# Values estimated by a neural network for known or invented materials

BaO(001) with an Ir(111) overlayer / ML-r2SCAN+rVV10 (remark: this method failed a lab check) / work of separation 1.04 J/m²